Estimated by a model fitted to DFT

P-62m CaAgP(10-10) on P42/mmc PtS(100) by estimated r²SCAN+rVV10 -> work of separation W_sep 2.1 J m-2
trigonal Zr5Te6 (10-11)/cubic Na (100) by estimated r²SCAN+rVV10 -> work of separation W_sep 0.8 J m-2
cubic FeNi3 (111)/tetragonal TaO2 (101) by estimated r²SCAN+rVV10 -> work of separation W_sep 2.9 J m-2
cubic CaF2 (110)/cubic SrMnO3 (110) by estimated r²SCAN+rVV10 -> work of separation W_sep 1 J m-2
cubic BaNbO3 (100)/orthorhombic K2PtS2 (001) by estimated r²SCAN+rVV10 (remark: this method failed a lab check: work of separation) -> work of separation W_sep 0.5 J m-2
cubic NaCl (100)/orthorhombic La3TaO7 (100) by estimated r²SCAN+rVV10 -> work of separation W_sep 0.7 J m-2
orthorhombic ScGe2 (010)/hexagonal VP (10-10) by estimated r²SCAN+rVV10 -> work of separation W_sep 2.1 J m-2
rhombohedral Sr2NBr (0001)/rhombohedral RbLuS2 (0001) by estimated r²SCAN+rVV10 -> work of separation W_sep 0.3 J m-2
R-3m HgIn(01-12) on Fm-3m YH2(111) by estimated r²SCAN+rVV10 -> work of separation W_sep 1.3 J m-2
cubic Ti3InN (100)/cubic ZrRu (100) by estimated r²SCAN+rVV10 -> work of separation W_sep 4.4 J m-2
Pb (001) on a corundum-type In2O3 (0001) substrate by estimated r²SCAN+rVV10 (remark: this method failed a lab check: a work of adhesion's change between two substrates) -> work of separation W_sep 1 J m-2
hexagonal Cd (10-10)/orthorhombic SrCaSn (100) by estimated r²SCAN+rVV10 (remark: this method failed a lab check: work of separation) -> work of separation W_sep 1.2 J m-2
cubic NiAl (110)/tetragonal InGaP2 (100) [zincblende (110)] by estimated r²SCAN+rVV10 (remark: this method failed a lab check: work of separation) -> work of separation W_sep 1.6 J m-2
P6/mmm YCo5(10-10) on I4/mmm MoSi2(101) by estimated r²SCAN+rVV10 -> work of separation W_sep 4.6 J m-2
trigonal Ni2In3 (10-10)/orthorhombic NiB (010) by estimated r²SCAN+rVV10 -> work of separation W_sep 2.7 J m-2
rhombohedral Ni3C (01-12)/cubic C (111) by estimated r²SCAN+rVV10 (remark: this method failed a lab check: work of separation) -> work of separation W_sep 5 J m-2
cubic V (111)/monoclinic As2Te3 (001) by estimated r²SCAN+rVV10 (remark: this method failed a lab check: work of separation) -> work of separation W_sep 3.9 J m-2
orthorhombic YGe3 (010)/cubic AlSb (100) by estimated r²SCAN+rVV10 (remark: this method failed a lab check: work of separation) -> work of separation W_sep 2 J m-2
P-6m2 WC(10-11) on Fm-3m CeO2(111) by estimated r²SCAN+rVV10 (remark: this method failed a lab check: work of separation) -> work of separation W_sep 2.6 J m-2
tetragonal V3B2 (100)/orthorhombic MgB4 (001) by estimated r²SCAN+rVV10 (remark: this method failed a lab check: work of separation) -> work of separation W_sep 4.5 J m-2
I-42d CuGaSe2(110) on Pbam Bi2Al4O9(100) by estimated r²SCAN+rVV10 -> work of separation W_sep 0.5 J m-2
cubic ScPd3 (111)/cubic Ni3Si (111) by estimated r²SCAN+rVV10 -> work of separation W_sep 3.6 J m-2
hexagonal Ti3AlC2 (0001)/hexagonal Os (10-11) by estimated r²SCAN+rVV10 -> work of separation W_sep 6.2 J m-2
cubic Au (110)/cubic TmIn3 (110) by estimated r²SCAN+rVV10 -> work of separation W_sep 2.6 J m-2
R-3m Sr2NBr(10-14) on P4/nmm PbClF(001) by estimated r²SCAN+rVV10 -> work of separation W_sep 0.6 J m-2
Ce(111) on MoB2(01−12) (rhombohedral MoB2 structure) by estimated r²SCAN+rVV10 (remark: this method has passed no lab check, and failed one on pairs that react) -> work of separation W_sep 3.7 J m-2
hexagonal Re (0001)/cubic NiSi2 (111) by estimated r²SCAN+rVV10 -> work of separation W_sep 4 J m-2
cubic TbMg (100)/tetragonal Sr3Ti2O7 (001) by estimated r²SCAN+rVV10 (remark: this method failed a lab check: work of separation) -> work of separation W_sep 2.3 J m-2
rhombohedral NiS (11-20)/hexagonal NbAu2 (10-10) by estimated r²SCAN+rVV10 -> work of separation W_sep 3.5 J m-2
cubic ErAs (100)/tetragonal AgGaS2 (101) by estimated r²SCAN+rVV10 (remark: this method failed a lab check: work of separation) -> work of separation W_sep 0.9 J m-2
cubic ScSb (100)/tetragonal PdS (001) by estimated r²SCAN+rVV10 (remark: this method failed a lab check: work of separation) -> work of separation W_sep 1.7 J m-2
cubic PrMg (100)/tetragonal Ni2B (211) by estimated r²SCAN+rVV10 -> work of separation W_sep 3.3 J m-2